formula; functional; remark; n-type Schottky barrier height [eV]
1L Bi₂Se₃/Fe (110); ML-r2SCAN+rVV10 with HSE06 band edges; this method failed a lab check; -0.6
1L SnSe₂/AuIn₂ (111); ML-r2SCAN+rVV10 with HSE06 band edges; this method failed a lab check; 0.0